ML estimates for real and hypothetical materials (not simulated directly).

[ML-r2SCAN meta-GGA] SrZnCa (space group R-3m): volume = 35.5 Å³/atom
[ML-r2SCAN meta-GGA] Nd₂ScNi₂ (space group P4/mbm): lowest plasma frequency = 2.55 eV